However they are worded, all statements below give machine-learned estimates of the named method's results, not calculations or measurements. Some random noise has been added.

We consider an interstitial zirconium atom neighboring a substitutional zirconium impurity in Si-I, for which the ML-predicted HSE06 binding energy (positive if they attract) (between neutral defects) is 1.3 eV.
The ML-predicted HSE06 result for the total binding energy of a monovacancy with three Be and one Sn substituted in its first shell in Si-I (remark: all defects neutral) is 5.36 eV.
For a Bi_Ge-Te_Ge pair in α-Ge, the complex binding energy (energy cost of separating the pair) for neutral pair from neutral constituents at the ML-predicted HSE06 level of theory is 0.59 eV.
The short answer is that the ML-predicted HSE06 binding energy Eb (neutral pair from neutral constituents, energy cost of separating the pair) for a Ta–Cl defect pair (Ta_i–Cl_i) in germanium (Ge) is about 0.3 eV.
Within ML-predicted HSE06, the trapping energy (energy released when the neutral cluster binds one more neutral interstitial) for the vacancy-centred Al3V cluster in α-germanium after capturing the Ta interstitial comes to 2.4 eV.
Going by ML-predicted HSE06, the capture energy (drop in energy on adding one neutral interstitial to the neutral cluster) for an interstitial Ag atom added to a single C4V defect in diamond cubic silicon should be about 4.0 eV.
